- CdZnTe$_{2}$(110)/NiSb interface: ML-r2SCAN interfacial energy 0.80 J m⁻²
- 3C-SiC(001)/Ta$_{2}$AlC interface: ML-r2SCAN interfacial energy 1.53 J m⁻²
- InGaP$_{2}$(001)/Yb interface: ML-r2SCAN interfacial energy -2.71 J m⁻²
- ZnO(0001)/PtIn$_{2}$ interface: ML-r2SCAN interfacial energy 1.24 J m⁻²